Every entry in this file is a machine-learned estimate of what the listed functional would return, not a calculated or measured result. Some random noise has been added.

As for the defect in Si made by adding Li at an interstitial site to the S4V complex, the sequential binding energy (energy with which the preformed neutral cluster holds one further neutral interstitial) with ML-predicted HSE06 comes out at 1.3 eV.
For the overall binding energy of the dopant-decorated vacancy P3V in Ge (Fd-3m) (remark: all defects neutral), ML-predicted HSE06 yields about 4.2 eV.
ML-predicted HSE06 | a defect pair in germanium with Ba on the Ge sublattice next to Pt occupying one Ge site (remark: all defects neutral) | pair binding energy | 1.3 eV
System: the first-neighbour pair formed by the Sc-on-Ge substitution and Re on the Ge sublattice in SiGe, ordered as zinc blende (the real alloy is random); functional: ML-predicted HSE06; complex binding energy (sum of the two neutral formation energies minus that of the neutral pair): 0.74 eV.
We report the ML-predicted HSE06 defect binding energy (pair and separate parts all uncharged, positive means bound) for the nearest-neighbour configuration of interstitial Al and the Pt_i defect in Si as 1.17 eV.
For the overall binding energy of a cluster of one C and one Sn substituted next to a vacancy in germanium (remark: all defects neutral), ML-predicted HSE06 yields 1.0 eV.
Density functional theory with ML-predicted HSE06 puts the pair binding energy (energy of the isolated neutral defects minus that of the neutral pair) for a single Co atom replacing Si with a single S atom replacing Si as its nearest neighbour in Si (Fd-3m) at about 2.2 eV.
Note that the ML-predicted HSE06 defect-pair binding energy (all species neutral, positive for attraction) for Zr on a host lattice site and the Cl interstitial side by side in silicon is 2.4 eV.
Our ML-predicted HSE06 estimate of the defect-pair binding energy for one C atom in place of a host Si atom and the Li-on-Si substitution in adjacent positions in the Si (Fd-3m) lattice (remark: all defects neutral) is 1.33 eV.
The neutral-pair binding energy (positive when the pair is more stable than its separate neutral parts) that ML-predicted HSE06 assigns to the 1NN complex of Hf at a site normally held by Si with the O interstitial in Si (Fd-3m) is 1.3 eV.
For reference, the ML-predicted HSE06 total neutral-cluster binding energy for a vacancy decorated with one B and two S on adjacent substitutional sites in Si is 6.4 eV.
Density functional theory with ML-predicted HSE06 puts the total binding energy (energy released on assembling the neutral cluster from isolated neutral defects) for a dopant-vacancy complex of composition ZnB3V in Si (Fd-3m) at 3.65 eV.
For the total binding energy (energy released on assembling the neutral cluster from isolated neutral defects) of a dopant-vacancy complex of composition GaSV in Ge, ML-predicted HSE06 yields about 2.7 eV.
In the ML-predicted HSE06 description of a single Pt interstitial with an interstitial F atom as its nearest neighbour in Ge (Fd-3m), the neutral-pair binding energy (positive when the pair is more stable than its separate neutral parts) is 1.28 eV.
Entry for a pair of adjacent defects in Si comprising Be at a site normally held by Si and the Mo_i defect: ML-predicted HSE06 neutral-pair binding energy (positive when the pair is more stable than its separate neutral parts) = about 2.5 eV.
Note that the ML-predicted HSE06 binding energy of the added interstitial for an interstitial Hf atom trapped by a vacancy whose nearest neighbours include four Ga in silicon (remark: all defects neutral) is 1.9 eV.
System: the nearest-neighbour configuration of an extra Al atom between lattice sites and an extra H atom between lattice sites in germanium; functional: ML-predicted HSE06; association energy (energy released on pairing, with all species neutral): 1.5 eV.
